All results below come from a machine-learned surrogate that estimates what the named method would give; none is a calculation or measurement. Some random noise has been added.

Estimated total complex binding energy (summed formation energies of the neutral constituents minus that of the neutral cluster) for the vacancy-centred SnSeV cluster in Si (estimated HSE06): about 3.6 eV.
The predicted relaxed film-substrate work of separation for the NiAl(110)/ZrC(001) (rock salt structure) interface with Cl at a dose of 4.5e14 cm^-2 (remark: this method has passed no lab check, and failed one on pairs that react), using estimated r2SCAN+rVV10, is 0.7 J/m².
With exchange and correlation described by estimated HSE06, the interstitial binding energy (relative to the existing neutral cluster and a distant neutral interstitial, positive if bound) for the defect in Si made by adding an extra Na atom between lattice sites to a complex of one vacancy and four P on adjoining lattice sites is 3.3 eV.
Q: What is the estimated HSE06 binding energy (cost of moving the two defects far apart, all species neutral) for a defect pair in SiGe (F-43m) with O occupying one Si site next to Cr on the Ge sublattice? A: 2.5 eV.
The estimated r2SCAN data give the segregation energy (negative when the best interface site is more stable than a site inside the semiconductor) for Bi occupying one Si site where Mo3Ge meets Si(001) (remark: an idealized interface) as -1.25 eV.
Property: film-substrate work of separation (including relaxation, with the impurity remaining on the surface where it is more stable); system: the Cu(111)/MgF2(110) (rutile structure) boundary decorated with 0.36 ML of P (remark: not checked against measurements); estimated r2SCAN value: about 0.4 J/m².
With the estimated HSE06 functional, the pair binding energy (energy of the isolated neutral defects minus that of the neutral pair) for the Pt interstitial adjacent to Bi substituting for Zn in wurtzite ZnO works out to 1.33 eV.
With the estimated r2SCAN functional, the work of separation for Ir(111) on MoB2(01-12) (rhombohedral MoB2 structure) with 1/4 ML of H between them (remark: not checked against measurements) works out to about 2.6 J/m².
Turning to one Mo atom in an interstitial position at the buried interface of PtGe (MnP type)-covered Si(111) (remark: an idealized interface), the estimated r2SCAN segregation energy (best interface site versus semiconductor bulk, negative values favour pile-up) amounts to about -1.8 eV.
The interfacial dopant segregation energy that estimated r2SCAN assigns to Sb at a site normally held by Ge at the Nb2AlC/Ge(110) interface (remark: an idealized interface) is -1.7 eV.
The estimated HSE06 value of the pairing energy (isolated neutral defects minus neutral pair, positive if bound) for Mn occupying one Si site directly beside Co at an interstitial site in Si (Fd-3m) is about 1.83 eV.
The estimated HSE06 prediction for the defect-defect binding energy of one Hf atom in an interstitial position directly beside a single Hf atom replacing Si in 3C-SiC (remark: all defects neutral) is 0.12 eV.
